Neural-network predictions for known or invented materials (not simulated directly).

At the ML-r2SCAN level, Y2NiAuAl4 in Amm2, no. 38 shows an elastic stiffness constant C66 of 102.6 GPa.
At the ML-r2SCAN level, Sr2AlCo3Ni in Cmmm, no. 65 shows an elastic stiffness constant C66 of 24.4 GPa.
At the ML-r2SCAN level, Ir5Ni in C2/m, no. 12 shows an elastic stiffness constant C66 of 217.0 GPa.
At the ML-r2SCAN level, Tm2CoPdB in P4/mmm, no. 123 shows an elastic stiffness constant C66 of 39.0 GPa.